Estimates for ideal, clean interfaces

TmIn₃(110) [Pm3̄m]/Li₂Te(110) [Fm3̄m] by surrogate r2SCAN+rVV10 (remark: this method failed a lab check: work of separation) -> interfacial work of separation 0.94 J/m2
Pm-3n W(100) on Fm-3m Th(100) by surrogate r2SCAN+rVV10 -> interfacial work of separation 4.29 J/m2
Ti(0001) [P6₃/mmc]/SrHg(110) [Pm3̄m] by surrogate r2SCAN+rVV10 -> interfacial work of separation 2.17 J/m2
Fm-3m Rh2P(111) on I41/amd LuVO4(100) by surrogate r2SCAN+rVV10 (remark: this method failed a lab check: work of separation) -> interfacial work of separation 0.81 J/m2
CaHBr(001) [P4/nmm]/WS₂(0001) [P6₃/mmc] by surrogate r2SCAN+rVV10 -> interfacial work of separation 0.23 J/m2
NbIr(100) [P4/mmm]/TaS₃(101̄) [P2₁/m] by surrogate r2SCAN+rVV10 -> interfacial work of separation 2.3 J/m2
HfN(100) [Fm3̄m]/CuPN₂(101) [I4̄2d] by surrogate r2SCAN+rVV10 (remark: this method failed a lab check: work of separation) -> interfacial work of separation 2.69 J/m2
Sn(100) [I4₁/amd]/ScGe₂(010) [Cmcm] by surrogate r2SCAN+rVV10 -> interfacial work of separation 1.67 J/m2
Ta(110) on a Nb₂O₅(100) substrate by surrogate r2SCAN+rVV10 (remark: this method failed a lab check: a work of adhesion's change between two substrates) -> interfacial work of separation 3.29 J/m2
Fm-3m Ag(110) on P63/mmc NiSb(0001) by surrogate r2SCAN+rVV10 -> interfacial work of separation 2.34 J/m2
Y₂BiO₂(101) [I4/mmm]/TiAl(110) [P4/mmm] by surrogate r2SCAN+rVV10 -> interfacial work of separation 1.47 J/m2
Ti₃B₄(001) [Immm]/SrGa₂Te₄(010) [Cccm] by surrogate r2SCAN+rVV10 (remark: this method failed a lab check: work of separation) -> interfacial work of separation 1.09 J/m2
Pm-3m HfIr3(100) on I4/mmm Sr2ZnN2(110) by surrogate r2SCAN+rVV10 (remark: this method failed a lab check: work of separation) -> interfacial work of separation 2.17 J/m2
Fm-3m Co2MnGa(110) on Pm-3m BaSnO3(110) by surrogate r2SCAN+rVV10 (remark: this method failed a lab check: work of separation) -> interfacial work of separation 2.3 J/m2
TiAl(101) on Ta2B(101) (CuAl2 structure) by surrogate r2SCAN+rVV10 (remark: this method has passed no lab check, and failed one on pairs that react) -> interfacial work of separation 3.94 J/m2
P6222 TaGe2(10-11) on Pm-3m ThTe(111) by surrogate r2SCAN+rVV10 -> interfacial work of separation 2.9 J/m2